ML-r²SCAN+U predicts that FeHgB2O6 [#148] has a μ_0M of 0.410 T.
ML-DFT (r2SCAN) gives Zn3GePtAu [P-42m] a volume of 16.6 Å³/atom.